Machine-learning estimates, not calculations

With ML-estimated HSE06, we obtain for P at a site normally held by Si and a single N interstitial on neighbouring sites in β-SiC a binding energy with the Fermi level at the conduction band's bottom of 0.99 eV. Calculations on a nearest-neighbor pair of an extra, interstitial K atom and Ag replacing a Si atom in c-Si with ML-predicted HSE06 yield a binding energy for all-neutral constituents of 1.19 eV.